Predictions of a model fitted to DFT for materials that may not exist (not simulated directly)

formula & symmetry & theory & m$_e$* [m₀] \\
\hline
Zn$_2$SiTe$_4$ & P$\bar{4}$2m, no. 111 & ML-r2SCAN+rVV10 & 0.37 \\